Crystal	Theory	Remark	Separation work [J/m²]
MoB(001) on Cu₆Sn₅(110)	ML-r2SCAN+rVV10	this method failed a lab check	2.5